Q: What does ML-r2SCAN give for amorphous zirconium-niobium-boron (52 at.% Zr, 7 at.% Nb and 41 at.% B) (remark: a learned potential made the glass; the modulus is about 15% above a fully relaxed glass's)?
A: The Young modulus is 146 GPa.

Q: What does ML-r2SCAN+rVV10 give for a-Ti30.3Ge3O66.7 (remark: a learned potential made the glass)?
A: The Young modulus is 117 GPa.

Task: estimate the ML-r2SCAN+rVV10 result for a-Ba25.2Li15.3Ti8.9O50.6 (remark: a learned potential made the glass).
Answer: Young modulus 49 GPa

Task: estimate the ML-r2SCAN+rVV10 result for a-IGZO (Zn:In:Ga = 40:33:27) (remark: a learned potential made the glass).
Answer: Young modulus 101 GPa

Task: estimate the ML-r2SCAN+rVV10 result for amorphous titanium-tantalum-germanium-selenium (26 at.% Ti, 10 at.% Ta, 38 at.% Ge and 26 at.% Se) (remark: a learned potential made the glass).
Answer: Young modulus 76 GPa

Q: What does ML-r2SCAN+rVV10 give for a-SiC1.312N0.812 (2.903 g/cc) (remark: a learned potential made the glass)?
A: The Young modulus is 281 GPa.

Task: estimate the ML-r2SCAN+rVV10 result for a-Bi20.5Ta6.9Hf6.2Zn2.9O63.4 (remark: a learned potential made the glass).
Answer: Young modulus 67 GPa

Q: What does ML-r2SCAN+rVV10 give for amorphous Si54C46 at 2.531 g/cm³ (remark: a learned potential made the glass)?
A: The Young modulus is 214 GPa.